Estimates, from a fitted model

# ML-estimated mean atomic volume [Å³/atom]; ML-estimated ΔH_f [eV atom⁻¹]; ML-estimated highest phonon frequency [cm⁻¹]; ML-estimated bulk modulus B [gigapascals]; ML-estimated tensile modulus [GPa]
Cs4 P2 S4 Se3 is 34.4 -1.06 608 12.7 16.8
N3H22YbC6O2Cl6 is 11.24 -0.60 3268 14.8 19.0
Cr6CdH4Br2N2O is 12.77 -0.56 1742 61 81
MgAg2GeO4 is 13.60 -1.56 791 91 45.3
H9 Ho26 Ru8 is 20.7 -0.51 638 77 101
Br1 Co1 Ir2 O5 is 12.79 -0.94 748 154 141
Ag4 Na3 Te16 is 31.1 -0.23 176 25.4 25.8
Nb1 Rb1 Se5 Si1 is 28.1 -0.91 494 20.6 32.0